Estimates, from a fitted model

Columns: ML-estimated volume per atom [Å³ per atom]; ML-estimated thermal conductivity κ [W/(m K)]; ML-estimated shear modulus [GPa]; ML-estimated formation enthalpy [eV/at.]
KRh3O4: 12.91, 6.7, 53, -1.05
YbSiO2: 13.41, 3.6, 61, -2.84
NCo2PrSi2: 14.08, 16, 90, -0.80
CaGaPO (P6_3mc, no. 186): 17.95, 7.1, 47, -1.86
Co4Si13: 13.47, 21, 90, -0.22
Li3Dy5Ta2Mo6O32: 12.48, 2.1, 43, -2.77
BaLu2HgS5: 24.0, 0.9, 31, -1.88
CuRh0.4Sc1.6Se4: 21.8, 1.6, 26, -1.22
K2MoH6Ni4O11: 11.25, 2.1, 26, -1.45
TlAlN2: 13.31, 15, 78, -0.44
Sr3NdRh2O9 (P6_3/mmc, no. 194): 13.75, 1.8, 47, -2.37
MgGaH4O2F5 (Imma, no. 74): 9.55, 2.5, 29, -2.28
LaV4AgO12 (P2_1/c, no. 14): 13.91, 1.5, 26, -2.45
K2Se2O5: 17.67, 1.5, 12, -1.44
CsTi2O6: 14.96, 1.8, 39, -2.59
LaCl3O6: 16.98, 1.8, 13, -0.90
NaV2CrO7: 12.54, 3.0, 38, -2.39
Na2Ba2Al2PO4F9 (P21/c): 12.92, 1.4, 34, -3.53
Cs3Ag2Bi7Pb3S16: 27.5, 0.44, 19, -0.52
CoH4O2F3: 8.92, 2.4, 21, -1.52
LaPt2.82Al0.18P: 18.08, 9, 53, -1.11
Li2Mg5Al9 (P4/nmm, no. 129): 18.86, 61, 29, -0.09
Rb3Ca3Al3Ga2As8: 26.3, 1.4, 22, -0.84
B10H10Cl10Cu3O2: 14.72, 1.4, 6.9, -0.69
Sr3Si2P4: 24.8, 2.8, 33, -1.00
SmTaTiS6: 20.9, 1.5, 30, -1.56
K20As2CoN2I2O12: 23.5, 0.9, 12, -1.50
CaKBi: 38.3, 1.8, 13, -0.81
LiHgH3C5I2Br2: 20.5, 1.3, 4.9, -0.18
Mn0.145Ti0.5Ge0.5Se2 (P-3m1, no. 164): 22.7, 1.1, 23, -0.79
Ce2SO6: 13.53, 3.0, 44, -3.00
Rb2LiNdBi2O6: 18.26, 0.8, 23, -1.98